Machine-learning estimates, not calculations

We ran ML-estimated HSE06 on Ga on N's site next to a vacancy of N in wurtzite AlN and found that its binding energy evaluated at the valence band's top is -2.7 eV.
We ran ML-predicted HSE06 on an As_Hf substitution next to a Zr atom occupying a Hf site in o-HfO2 (Pca21) and found that its binding energy of the -1 complex is 0.06 eV.
We ran ML-HSE06 on substitutional As on the Ge sublattice paired with a Li interstitial in diamond-cubic Ge (Fd-3m) and found that its binding energy of the neutral pair is 0.05 eV.
When the 1NN complex of a single Li interstitial with a single Li interstitial in 4H-SiC is calculated with ML-predicted HSE06, the charge-conserving binding energy for Li_i(+1) + Li_i(+1) → Li_i–Li_i(+2) is -0.1 eV.
When the S_O-F_i complex in quartz (SiO2) (P3221) is calculated with surrogate HSE06, the energy released by the reaction S_O(0) + F_i(0) → S_O–F_i(0) is 1.96 eV.
We ran estimated HSE06 on the V_O defect in the first coordination shell of B at a site normally held by Sc in bixbyite Sc2O3 and found that its binding energy of the +1 complex is 0.77 eV.
When Al on Zr's site next to Ti on Zr's site in HfZrO4 (Pc) (an ordered alloy) is calculated with ML-HSE06, the complex binding energy for total charge -3 is -0.14 eV.
When arsenic substituting for oxygen paired with an indium atom occupying an aluminum site in rhombohedral LaAlO3 is calculated with ML-HSE06, the E_B (neutral) is 0.15 eV.